ML-r2SCAN+rVV10 with HSE06 band edges gives Pm-3m FeCo(110) on Fm-3m SrPo(100) (remark: this method failed a lab check) an electron barrier of 0.48 eV.